# Approximate values from a learned model for known or invented materials (not calculations)

With ML-DFT (r2SCAN), we obtain for Zr2IrGa8 in P4/mmm a compression modulus of 114 GPa.

With ML-DFT (r2SCAN), we obtain for NiHf6N4 in R-3m a compression modulus of 217 GPa.